* Na3Cu2F7 in P-3: ML-r²SCAN+U maximum sphere-projected spin moment 0.80 Bohr magnetons
* Nb4SiS4 in P-3m1: ML-DFT-r2SCAN smallest principal plasma frequency 0.75 eV
* MnCr3Rh2Se8 in Cm: ML-r²SCAN+rVV10 crystal density 6.37 g/cm^3
* C10H8Br2HgN2O2 in C2/c: ML-r²SCAN+rVV10 dE_g/dP -123 meV/GPa